{"compound": "La₆Ca₃As₂Se", "space_group": "C2/m", "method": "ML-r²SCAN+rVV10", "mass per unit volume [g/cm3]": 4.8}
{"compound": "Ti₃Re₂W₄", "space_group": "Fd3̄m", "method": "ML-r²SCAN", "imaginary part of the dielectric function at 633 nm": 32}
{"compound": "KInH₄", "space_group": "Pnma", "method": "ML-r²SCAN", "Δn": 0.02}
{"compound": "AuTl₃Bi", "space_group": "P4₂/mnm", "method": "ML-r²SCAN", "remark": "probably metallic, and in good metals electrons carry most of the heat", "κL,min [W/mK]": 0.24}
{"compound": "BaSrMgGa", "space_group": "F-43m", "method": "ML-r²SCAN", "interband imaginary permittivity ε″ at 1 eV": 21}
{"compound": "Ta4Re12Pd3Au3", "space_group": "Fmm2", "method": "ML-r²SCAN", "E_coh (SOC) [eV atom⁻¹]": 6.5}
{"compound": "Ra₈La₁₅SbO₃₂", "space_group": "R3̄m", "method": "ML-HSE06", "net magnetic moment μ [μB/atom]": 0.00}
{"compound": "junction between In₀.₃₁₂₅Ga₀.₆₈₇₅As₀.₈₁₂₅P₀.₁₈₇₅ and InₓAl₁₋ₓAs (x = 0.3125) (substrate: GaP(110))", "method": "ML-HSE06+SOC", "estimated bandgap of In₀.₃₁₂₅Al₀.₆₈₇₅As [eV]": 1.0}
{"compound": "NaIn₂BiP₂O₂", "space_group": "P1̄", "system": "V_In (q = 0) defect, In-rich", "method": "ML-r²SCAN+rVV10", "formation energy without structural relaxation [eV]": 5.1}
{"compound": "Y₂GeSe", "space_group": "I4₁/amd", "method": "ML-r²SCAN+rVV10", "imaginary part of the dielectric function at 633 nm": 10}
{"compound": "EuAl₃Cl₁₂", "space_group": "P3₁12", "method": "ML-r²SCAN+rVV10 shifted to the HSE06 gap", "Δn(589 nm)": 0.09}
{"compound": "V₁₂Zn₄CuPd₉", "space_group": "Cmcm", "method": "ML-r²SCAN", "ρ × λ (worst axis) [×10⁻¹⁶ Ω m²]": 31}